Surrogate-model predictions

- film of YB12 (110) (Fm-3m) on NaMgF3 (001) (Pnma): ML-predicted r²SCAN+rVV10 (remark: this method failed a lab check: work of separation) interface separation energy 1.2 J m-2
- film of YSb (100) (Fm-3m) on BaZrO3 (110) (Pm-3m): ML-predicted r²SCAN+rVV10 (remark: this method failed a lab check: work of separation) interface separation energy 1.39 J m-2
- V-terminated V2AlC (0001) (211 MAX type)–Ca (111) interface: ML-predicted r²SCAN+rVV10 (remark: this method has passed no lab check, and failed one on pairs that react) work of interfacial separation per unit area 2.29 J m-2
- film of MnPt (110) (P4/mmm) on SrSn (111) (Cmcm): ML-predicted r²SCAN+rVV10 interface separation energy 2.03 J m-2
- film of Pb (100) (Fm-3m) on ZrMo2 (110) (Fd-3m): ML-predicted r²SCAN+rVV10 interface separation energy 2.46 J m-2
- film of YB4 (110) (P4/mbm) on CrB (010) (Cmcm): ML-predicted r²SCAN+rVV10 interface separation energy 4.23 J m-2
- film of Ta (100) (Im-3m) on CaSc2O4 (100) (Pnma): ML-predicted r²SCAN+rVV10 (remark: this method failed a lab check: work of separation) interface separation energy 1.58 J m-2
- film of Ta6S (100) (C2/c) on MoP (10-11) (P-6m2): ML-predicted r²SCAN+rVV10 interface separation energy 3.68 J m-2
- film of Cd (10-11) (P6_3/mmc) on HgIn (01-12) (R-3m): ML-predicted r²SCAN+rVV10 interface separation energy 1.14 J m-2
- Pnma HfSi(210) on Pm-3m LaSn3(110): ML-predicted r²SCAN+rVV10 interface separation energy 1.57 J m-2
- Nb(110) on BaSO4(100) (baryte structure): ML-predicted r²SCAN+rVV10 (remark: this method failed a lab check: a work of adhesion's change between two substrates) work of interfacial separation per unit area 0.86 J m-2
- film of MoP2 (010) (Cmc2_1) on CdCN2 (11-20) (R-3m): ML-predicted r²SCAN+rVV10 (remark: this method failed a lab check: work of separation) interface separation energy 0.64 J m-2
- film of Tc (10-11) (P6_3/mmc) on NiB (010) (Cmcm): ML-predicted r²SCAN+rVV10 interface separation energy 4.28 J m-2
- MoB (110) (α-MoB type)–Au (001) interface: ML-predicted r²SCAN+rVV10 (remark: this method has passed no lab check, and failed one on pairs that react) work of interfacial separation per unit area 2.65 J m-2
- film of LaZn (110) (Pm-3m) on FePt (101) (P4/mmm): ML-predicted r²SCAN+rVV10 interface separation energy 3.14 J m-2
- YPO4 (100) (zircon type)–CoAl (110) interface: ML-predicted r²SCAN+rVV10 (remark: this method failed a lab check: a work of adhesion's change between two substrates) work of interfacial separation per unit area 0.77 J m-2